# Estimates from a network trained on simulations

ML-r2SCAN gives a (010) slab of Cl$_{2}$TcTa$_{6}$ in C222, No. 21 an E$_{vac}$ − E$_{F}$ of 3.72 eV.

ML-r2SCAN gives a (001) slab of Y$_{4}$C$_{3}$Br$_{4}$ in P2/m, No. 10 an E$_{vac}$ − E$_{F}$ of 4.23 eV.